Output of a DFT surrogate for materials that may not exist (not calculations)

Calculations on Sc<sub>4</sub>AuCSb (Cmcm) with ML-DFT-r2SCAN yield a universal anisotropy index A^U of 0.64. With ML-DFT-r2SCAN, we obtain for the Ca-Rh-Mo-Ga compound CaRhMoGa<sub>2</sub> (P4/nmm) an elastic tensor component C<sub>13</sub> of 85 GPa.